compound	method	remark	W$_{sep}$ [J m⁻²]
AgInS$_{2}$(101) with a LiF(100) overlayer	ML-r²SCAN+rVV10	this method failed a lab check	0.24
ThRh$_{3}$(100) with a GeF$_{2}$(100) overlayer, coincidence cell 2	ML-r²SCAN+rVV10	this method failed a lab check	2.19
LaCu$_{2}$(10$\bar{1}$1) with a V(100) overlayer	ML-r²SCAN+rVV10	this method failed a lab check	2.87
ZrOS(100) with an AcH$_{2}$(111) overlayer	ML-r²SCAN+rVV10	this method failed a lab check	1.89
P63/mcm Ta5N6(10-10) on Fddd InOF(101)	ML-r²SCAN+rVV10	this method failed a lab check	3.09
P-6m2 WC(10-10) on Pna21 CdP2(100)	ML-r²SCAN+rVV10	this method failed a lab check	1.52
Zn$_{2}$SnO$_{4}$(010) [spinel (110)] with an IrGe$_{4}$(0001) overlayer	ML-r²SCAN+rVV10	this method failed a lab check	2.21
Pm-3m Na3OCl(110) on I-42m Cu2WS4(001)	ML-r²SCAN+rVV10	this method failed a lab check	0.32
RbSmS$_{2}$(10$\bar{1}$4) with a SrF$_{2}$(110) overlayer	ML-r²SCAN+rVV10	this method failed a lab check	0.71
TiTe$_{2}$(0001) with a Cu$_{2}$ZnGeTe$_{4}$(001) overlayer	ML-r²SCAN+rVV10	this method failed a lab check	0.39
KNdTe$_{2}$(0001) with an YGe$_{3}$(010) overlayer	ML-r²SCAN+rVV10	this method failed a lab check	0.47
Pnma Ni3B(010) on Fd-3m YNi2(111)	ML-r²SCAN+rVV10	this method failed a lab check	4.58